Q: What does ML-r2SCAN with HSE06 band edges give for Ta2Co on AlGaN2(000-1) (remark: this method failed a lab check)?
A: The Schottky barrier height for electrons is 1.67 eV.

Task: estimate the ML-DFT (r2SCAN) result for the ruthenium dioxide/O-terminated diamond(111) interface.
Answer: interfacial energy σ -3.14 J/m²